Crystal	Space group	Method	Remark	Result
copper gallium selenide CuGa2Se4	Fd-3m, no. 227	ML-r2SCAN	-	direction-averaged coefficient of linear thermal expansion (CLTE) at 300 K 12.6 10⁻⁶/K
Rh3Te2 on diamond(111)	-	ML-r2SCAN with HSE06 band edges	this method failed a lab check	electron Schottky barrier 4.09 eV
GaAs(100) covered by Ho	-	ML-r2SCAN	-	specific interfacial energy -3.67 J m-2
amorphous Ta33Ge32Sn28Ti7 oxide	-	ML-r2SCAN	a learned potential made the glass	static dielectric constant 12.8
crystalline AlOs/a-HfSiO4, with 2 interfacial O atoms per nm²	-	ML-r2SCAN	a learned potential made the glass	W_sep (unrelaxed) 1.65 J m-2
La2CrIr3 intermetallic	R-3m, no. 166	ML-r2SCAN	-	shear elastic modulus 47.7 GPa
Pd(111) grown on Hf3Ge(100)	-	ML-r2SCAN+rVV10	this method failed a lab check	interface separation energy 5.02 J m-2
Co11CdV2Nd4B4	Pc, no. 7	ML-r2SCAN	-	shear elastic modulus 71 GPa